Surrogate-model predictions for materials that may not exist (not first-principles results):

- Pm-3m Pd3Sn(111) on Pnma TiSi(110): ML-r2SCAN+rVV10 (remark: this method failed a lab check) W<sub>sep</sub> 2.9 J m-2
- cobalt digermanide (110)/K<sub>2</sub>PtS<sub>2</sub> (011): ML-r2SCAN+rVV10 (remark: this method failed a lab check) W<sub>sep</sub> 0.8 J m-2
- gallium phosphide (110)/barium zinc oxysulfide (110): ML-r2SCAN+rVV10 (remark: this method failed a lab check) W<sub>sep</sub> 1.2 J m-2
- Bi<sub>2</sub>In<sub>4</sub>S<sub>9</sub> (100)/NaInSe<sub>2</sub> (10-14): ML-r2SCAN+rVV10 (remark: this method failed a lab check) W<sub>sep</sub> 0.3 J m-2
- La<sub>4</sub>Ti<sub>3</sub>O<sub>12</sub> (10-14)/yttrium tetraboride (110): ML-r2SCAN+rVV10 (remark: this method failed a lab check) W<sub>sep</sub> 2.3 J m-2
- Fddd TiGe2(010) on I-43d Bi4Si3O12(100): ML-r2SCAN+rVV10 (remark: this method failed a lab check) W<sub>sep</sub> 1.2 J m-2
- tristrontium silicate (110)/nickel titanate (0001): ML-r2SCAN+rVV10 (remark: this method failed a lab check) W<sub>sep</sub> 1.6 J m-2
- tungsten mononitride (10-10)/indium antimonide (111)A: ML-r2SCAN+rVV10 (remark: this method failed a lab check) W<sub>sep</sub> 0.7 J m-2